At the ML-HSE06 with spin–orbit coupling level, AlAs0.1875P0.8125/In0.1875Ga0.8125P on In0.3125Ga0.6875P(001) (remark: this method failed a lab check) shows an electron barrier from the first layer into the second of 0.51 eV.

According to ML-HSE06 with spin–orbit coupling, MgS0.25Se0.75/In0.125Al0.875As on In0.375Al0.625As(001) (remark: this method failed a lab check) has an electron barrier from the first layer into the second of -0.14 eV.